Values estimated by a neural network (not first-principles results)

BaSr5B3As7 (P21); ML-HSE; high-frequency dielectric constant: 6.77
Ca4As2O (#139); ML-r²SCAN; high-frequency dielectric constant: 6.91
K9Co7O16 (#3); ML-HSE06, on the structure from r²SCAN+U; high-frequency dielectric constant: 3.57
C16H14O6 (Pba2); ML-r²SCAN; high-frequency dielectric constant: 2.90
Ca2AlN2Cl (#1); ML-r²SCAN; high-frequency dielectric constant: 4.26
SrPdWO6 (P312); ML-r²SCAN; high-frequency dielectric constant ε∞ (r2SCAN): 5.18
Mg2Cd2Te3Se (C2); ML-r²SCAN and r²SCAN+rVV10; high-frequency dielectric constant: 5.87
K2Ca2WO6 (#12); ML-r²SCAN; high-frequency dielectric constant: 3.29
CsPaCl5 (#15); ML-HSE; high-frequency dielectric constant: 2.79
CaMgH4 (Cmc21); ML-r²SCAN; high-frequency dielectric constant: 3.91
melilite-type Ba2MgSi2O7; ML-HSE; high-frequency dielectric constant: 2.73
NdP3O9 (#20); ML-HSE; high-frequency dielectric constant: 2.52